| formula | symmetry | system | theory | energy to exchange two nearby atoms [eV] |
|---|---|---|---|---|
| triclinic Ta2Bi4O11 | P-1 | paired Bi-on-Ta and Ta-on-Bi antisites, charge: 0 | ML-r2SCAN | 2.14 |
| tetragonal CoHf2 | I4/mcm | paired Co-on-Hf and Hf-on-Co antisites, charge: 0 | ML-r2SCAN | 2.67 |
| rhombohedral Ca6Zr7TcB14O42 | R-3 | paired B-on-Ca and Ca-on-B antisites, charge: 0 | ML-r2SCAN | 4.46 |
| rhombohedral Ni2Se3 | R-3c | paired Ni-on-Se and Se-on-Ni antisites, charge: 0 | ML-r2SCAN | 3.32 |
| monoclinic CoMgAs2O7 | P21/c | paired Co-on-Mg and Mg-on-Co antisites, charge: 0 | ML-r2SCAN+U | 0.43 |
| monoclinic AlNb | P21/m | paired Al-on-Nb and Nb-on-Al antisites, charge: 0 | ML-r2SCAN | 1.66 |
| rhombohedral CrCo3U8Se4 | R-3m | paired Co-on-Cr and Cr-on-Co antisites, charge: 0 | ML-r2SCAN+rVV10 | 0.26 |
| tetragonal Ni5Co2GaGe4 | P4mm | paired Co-on-Ni and Ni-on-Co antisites, charge: 0 | ML-r2SCAN | -0.03 |
| Ca7O6S | R-3 | S and O on each other's sites, charge: 0 | ML-r2SCAN | 3.13 |
| orthorhombic Bi2CrO5 | Pnma | paired Bi-on-Cr and Cr-on-Bi antisites, charge: 0 | ML-r2SCAN+U | 1.96 |
| hexagonal InGaMn4C2 | P-6m2 | paired Ga-on-In and In-on-Ga antisites, charge: 0 | ML-r2SCAN | -0.02 |
| Ba3ScCrO6 | R-3c | Cr and Sc on each other's sites, charge: 0 | ML-r2SCAN+U | 1.55 |
| monoclinic AuZn8Ni2 | C2/m | paired Zn-on-Ni and Ni-on-Zn antisites, charge: 0 | ML-r2SCAN | 0.24 |
| hexagonal WV2C | P63/mmc | paired W-on-V and V-on-W antisites, charge: 0 | ML-r2SCAN | 0.55 |
| tetragonal TaTmGe | P4/nmm | paired Tm-on-Ta and Ta-on-Tm antisites, charge: 0 | ML-r2SCAN | 2.12 |
| CaCrC | P4/nmm | C and Cr on each other's sites, charge: 0 | ML-r2SCAN | 4.76 |